compound & theory & remark & n-type barrier height [eV] \\
\hline
Pnma Cr3C2(001) on Pnma GeSe(001) & ML-r2SCAN+rVV10 with HSE06 band edges & this method failed a lab check & 0.71 \\
BaAg5(11-21) on cubic CdS(110) & ML-r2SCAN+rVV10 with HSE06 band edges & this method failed a lab check & 0.25 \\
Sb(0001) on ZrSe2(0001) & ML-r2SCAN+rVV10 with HSE06 band edges & this method failed a lab check & 0.15 \\
tetragonal MoO2(100) on K2Te(111), coincidence cell 2 & ML-r2SCAN+rVV10 with HSE06 band edges & this method failed a lab check & 2.50 \\
P-6m2 NbN(10-10) on R-3m NaScO2(0001) & ML-r2SCAN+rVV10 with HSE06 band edges & this method failed a lab check & 4.81 \\
Im-3m Nb(110) on P4/nmm Ba2OTe(001) & ML-r2SCAN+rVV10 with HSE06 band edges & this method failed a lab check & -0.02 \\
Be(0001) on CaNb2O6(100) & ML-r2SCAN+rVV10 with HSE06 band edges & this method failed a lab check & 4.37 \\
CoSi2(111) on InPO4(011) & ML-r2SCAN+rVV10 with HSE06 band edges & this method failed a lab check & 1.34 \\
Sb2Te(0001) on LiF(100) & ML-r2SCAN+rVV10 with HSE06 band edges & this method failed a lab check & 5.58 \\
Imm2 Cu2SnTe3(010) on I-42d AgGaS2(110), fit 3 & ML-r2SCAN+rVV10 with HSE06 band edges & this method failed a lab check & 0.94 \\
ScPt3(111) on InNbO4(110) & ML-r2SCAN+rVV10 with HSE06 band edges & this method failed a lab check & 1.45 \\
Cmcm Nb2B3(010) on I-42d AgGaTe2(101) & ML-r2SCAN+rVV10 with HSE06 band edges & this method failed a lab check & 0.54 \\
P6/mmm NbB2(10-11) on P212121 BaSiO3(001) & ML-r2SCAN+rVV10 with HSE06 band edges & this method failed a lab check & 1.88 \\
Ir(110) on ZnAl2O4(110) & ML-r2SCAN+rVV10 with HSE06 band edges & this method failed a lab check & 2.90 \\
NbIr(101) on AlAs(110) & ML-r2SCAN+rVV10 with HSE06 band edges & this method failed a lab check & 0.73 \\
Au(100) on Si3Ge(110) [diamond structure (100)] & ML-r2SCAN+rVV10 with HSE06 band edges & this method failed a lab check & 0.50 \\
MnPt(110) on CaNb2O4(100) & ML-r2SCAN+rVV10 with HSE06 band edges & this method failed a lab check & 1.81 \\
Cr(100) on Cu2HgGeS4(110) & ML-r2SCAN+rVV10 with HSE06 band edges & this method failed a lab check & 0.47 \\
Ti(0001) on GdNbO4(110) & ML-r2SCAN+rVV10 with HSE06 band edges & this method failed a lab check; 4f levels left out & 0.71 \\
TaTe2(20-1) on Ba3MgNb2O9(11-20) & ML-r2SCAN+rVV10 with HSE06 band edges & this method failed a lab check & 1.79 \\
Pnma TiSi(210) on Pnma YScO3(001), fit 4 & ML-r2SCAN+rVV10 with HSE06 band edges & this method failed a lab check & 2.62 \\
NdPt2(100) on SiB3(010) & ML-r2SCAN+rVV10 with HSE06 band edges & this method failed a lab check; 4f levels left out & 0.90 \\
PdCu3(100) on rhombohedral Al2O3(01-12), coincidence cell 3 & ML-r2SCAN+rVV10 with HSE06 band edges & this method failed a lab check & 4.18 \\
Pnma Fe3C(010) on P-3m1 BaMg2As2(10-11) & ML-r2SCAN+rVV10 with HSE06 band edges & this method failed a lab check & 0.35 \\
Ni3Se2(10-11) on SiB3(010) & ML-r2SCAN+rVV10 with HSE06 band edges & this method failed a lab check & 0.90 \\
Ti(10-11) on AgCoO2(10-10) & ML-r2SCAN+rVV10 with HSE06 band edges & this method failed a lab check & 1.12 \\
P63/mmc Hf(10-10) on I4/mmm Bi2O2Se(103) & ML-r2SCAN+rVV10 with HSE06 band edges & this method failed a lab check & -0.51 \\
NbRh3(110) on ZnSiAs2(110) & ML-r2SCAN+rVV10 with HSE06 band edges & this method failed a lab check & 1.13 \\
YbHg(110) on LaTaO4(011) & ML-r2SCAN+rVV10 with HSE06 band edges & this method failed a lab check & 0.46 \\
HfIr3(100) on t-HfO2(101) & ML-r2SCAN+rVV10 with HSE06 band edges & this method failed a lab check & 2.44 \\
Nb(110) on MgSe(100) & ML-r2SCAN+rVV10 with HSE06 band edges & this method failed a lab check & -0.15 \\
PdCoO2(0001) on Nb2O5(001) & ML-r2SCAN+rVV10 with HSE06 band edges & this method failed a lab check & 0.70 \\